Estimated by a model fitted to DFT

crystal	method	work of separation (WoS) [J m-2]
I4_1md TaP(101) deposited on P4/mbm Mo3B2(100)	ML-r²SCAN+rVV10	3.98
I4/mcm Nb5Si3(110) on P42/mnm IrO2(100)	ML-r²SCAN+rVV10	5.05
P6_3/mmc Ru(10-11) deposited on P-31c Ti3O(0001)	ML-r²SCAN+rVV10	6.37
I4_1/amd TiO2(101) deposited on Pnnm CaCl2(010)	ML-r²SCAN+rVV10	0.4